Machine-learning estimates for possibly hypothetical materials.

ML-r²SCAN+U gives CuMnO$_{12}$V$_{4}$ (space group P1) a gap slope with pressure of -21 meV/GPa. ML-r²SCAN predicts that Ca$_{2}$O$_{16}$Ti$_{7}$ (space group R$\bar{3}$) has a gap slope with pressure of 11 meV/GPa.